Within ML-r2SCAN, amorphous Te42Al41Hf17 oxide (remark: a learned potential made the glass) is found to have an ε(0) of 13.3.
Within ML-r2SCAN, amorphous Te82Sb9La6Ga3 oxide (remark: a learned potential made the glass) is found to have an ε(0) of 21.2.
a-MgO–Al2O3 (73.4 mol% MgO, 26.6 mol% Al2O3) was studied in ML-r2SCAN (remark: a learned potential made the glass), where its ε(0) equals 9.3.
Within ML-r2SCAN, a-Y2O3–WO3–SiO2 (24.2 mol% Y2O3, 42.2 mol% WO3, 33.5 mol% SiO2) (remark: a learned potential made the glass) is found to have an ε(0) of 10.8.
Within ML-r2SCAN, a-HfO2–Ta2O5 (91.3 mol% HfO2, 8.7 mol% Ta2O5) (remark: a learned potential made the glass) is found to have an ε(0) of 19.4.
Within ML-r2SCAN, a-CaO–K2O–SiO2 (47.9 mol% CaO, 22.7 mol% K2O, 29.4 mol% SiO2) (remark: a learned potential made the glass) is found to have an ε(0) of 9.6.
a-In2O3–SnO2–ZnO–GeO2 (43.9 mol% In2O3, 33.1 mol% SnO2, 12.9 mol% ZnO, 10.1 mol% GeO2) was studied in ML-r2SCAN (remark: a learned potential made the glass), where its ε(0) equals 15.3.
Within ML-r2SCAN, amorphous Si53Ir43C4 at 2.334 g/cm³ (remark: a learned potential made the glass) is found to have an ε(0) of 16.2.
Within ML-r2SCAN, amorphous Al76Si24 oxide (remark: a learned potential made the glass) is found to have an ε(0) of 7.37.
Within ML-r2SCAN, a-Si0.76Ti0.24O1.06N0.62 (remark: a learned potential made the glass) is found to have an ε(0) of 8.6.
Within ML-r2SCAN, amorphous Si33Zr30Zn22W15 oxide (remark: a learned potential made the glass) is found to have an ε(0) of 11.0.
a-La2O3–SiO2 (65.3 mol% La2O3, 34.7 mol% SiO2) was studied in ML-r2SCAN (remark: a learned potential made the glass), where its ε(0) equals 21.7.